Formula & Method & Remark & Ec − EF at the interface [eV] \\
\hline
lanthanum monoselenide (100)/yttrium dititanate (110) Schottky contact & ML-r2SCAN+rVV10 with HSE06 band edges & this method failed a lab check & 0.38 \\
niobium diboride (11-20)/zinc chloride (010) Schottky contact & ML-r2SCAN+rVV10 with HSE06 band edges & this method failed a lab check & 1.89 \\
Mo3B2(110)/copper gallium oxide (01-12) Schottky contact & ML-r2SCAN+rVV10 with HSE06 band edges & this method failed a lab check & 0.94 \\
Pnma PtSi(100) on P21/c GeS2(001) & ML-r2SCAN+rVV10 with HSE06 band edges & this method failed a lab check & 1.43 \\
tin(100)/KPrTe2(10-14) Schottky contact & ML-r2SCAN+rVV10 with HSE06 band edges & this method failed a lab check; 4f levels left out & 0.72 \\
Im-3m W(100) on I-42d ZnSiAs2(110) & ML-r2SCAN+rVV10 with HSE06 band edges & this method failed a lab check & 1.03 \\
gold(111)/Mg4Nb2O9(0001) Schottky contact & ML-r2SCAN+rVV10 with HSE06 band edges & this method failed a lab check & 3.18 \\
erbium(0001)/Ca3SiO(100) Schottky contact & ML-r2SCAN+rVV10 with HSE06 band edges & this method failed a lab check; 4f levels left out & 0.56 \\
Fm-3m PrH2(110) on Fm-3m Li3Sb(100), fit 3 & ML-r2SCAN+rVV10 with HSE06 band edges & this method failed a lab check; 4f levels left out & 0.40 \\
Fm-3m NiSi2(111) on I4/m CsAgO(101) & ML-r2SCAN+rVV10 with HSE06 band edges & this method failed a lab check & 0.94 \\
MgPd(110)/Sr2PdO3(001) Schottky contact & ML-r2SCAN+rVV10 with HSE06 band edges & this method failed a lab check & 0.47 \\
ruthenium aluminide (100)/SrTiN2(001) Schottky contact & ML-r2SCAN+rVV10 with HSE06 band edges & this method failed a lab check & 0.28 \\
aluminum(111)/dicalcium germanide (100) Schottky contact, coincidence cell 2 & ML-r2SCAN+rVV10 with HSE06 band edges & this method failed a lab check & 0.47 \\
antimony(01-15)/rhombohedral indium monoselenide (0001) Schottky contact & ML-r2SCAN+rVV10 with HSE06 band edges & this method failed a lab check & -0.21 \\
bismuth(0001)/Cd2GeAs4(100) Schottky contact, coincidence cell 3 & ML-r2SCAN+rVV10 with HSE06 band edges & this method failed a lab check & 0.51 \\
yttrium dodecaboride (100)/LSO(20-1) Schottky contact & ML-r2SCAN+rVV10 with HSE06 band edges & this method failed a lab check & 2.19 \\
tantalum nitride (10-11) [P-62m]/cubic lead titanate (100) Schottky contact & ML-r2SCAN+rVV10 with HSE06 band edges & this method failed a lab check & 0.15 \\
sodium(100)/silver gallium sulfide (101) Schottky contact & ML-r2SCAN+rVV10 with HSE06 band edges & this method failed a lab check & 0.35 \\
hafnium monosilicide (001)/thallium bromide (110) Schottky contact & ML-r2SCAN+rVV10 with HSE06 band edges & this method failed a lab check & -0.11 \\
hexagonal lanthanum(0001)/beryllium selenide (110) Schottky contact & ML-r2SCAN+rVV10 with HSE06 band edges & this method failed a lab check & 0.98 \\
I4/mmm TiAl3(101) on R-3m Bi2Te3(0001) & ML-r2SCAN+rVV10 with HSE06 band edges & this method failed a lab check & -0.61 \\
HfSiS(001)/SrCuAs(11-20) Schottky contact & ML-r2SCAN+rVV10 with HSE06 band edges & this method failed a lab check & 0.59 \\
copper(111)/sodium antimonide (10-10) Schottky contact & ML-r2SCAN+rVV10 with HSE06 band edges & this method failed a lab check & -0.11 \\
copper(111)/SrGd2O4(100) Schottky contact & ML-r2SCAN+rVV10 with HSE06 band edges & this method failed a lab check; 4f levels left out & 2.83 \\
Fm-3m ZrN(100) on Pm-3m RbCaF3(100) & ML-r2SCAN+rVV10 with HSE06 band edges & this method failed a lab check & 0.66 \\
niobium digermanide (0001)/beryllium sulfide (110) Schottky contact & ML-r2SCAN+rVV10 with HSE06 band edges & this method failed a lab check & 1.64 \\
Fddd TiSi2(010) on Pnma SrCaSn(001) & ML-r2SCAN+rVV10 with HSE06 band edges & this method failed a lab check & 0.44 \\
Im-3m Fe(110) on F-43m CdSe(110) & ML-r2SCAN+rVV10 with HSE06 band edges & this method failed a lab check & -0.45 \\
Bi4Se3(0001)/Ca3BiN(100) Schottky contact, coincidence cell 3 & ML-r2SCAN+rVV10 with HSE06 band edges & this method failed a lab check & 1.05 \\
Cmcm YGe(001) on P-3m1 MgBr2(0001) & ML-r2SCAN+rVV10 with HSE06 band edges & this method failed a lab check & 0.29 \\
Fm-3m Al(111) on F-43m GaP(111)A, fit 2 & ML-r2SCAN+rVV10 with HSE06 band edges & this method failed a lab check & 1.32 \\
hafnium(10-11)/cesium lead fluoride (110) Schottky contact & ML-r2SCAN+rVV10 with HSE06 band edges & this method failed a lab check & 1.41 \\